Values estimated by a neural network for possibly hypothetical materials (not simulated directly)

Compound	Space group	System	Theory	Formation energy of a close antisite pair [eV]
CaGe<sub>2</sub>O<sub>5</sub>	C2/c	calcium–germanium anti-site defect pair, charge: 0	ML-r2SCAN	4.85
Ag<sub>7</sub>PtZr<sub>8</sub>	C222	silver–zirconium anti-site defect pair, charge: 0	ML-r2SCAN	0.80
Ge<sub>3</sub>HfS<sub>9</sub>Sr	P-6c2	hafnium–germanium anti-site defect pair, charge: 0	ML-r2SCAN	1.64
RbK3(TeO3)2	P-3	K and Rb on each other's sites, charge: 0	ML-r2SCAN	0.19